{"formula": "monoclinic Zr4Sc2C5", "sg": "C2/m", "case": "Sc–Zr antisite pair, charge: 0", "xc": "ML-r2SCAN meta-GGA", "energy to exchange two nearby atoms [eV]": 0.17}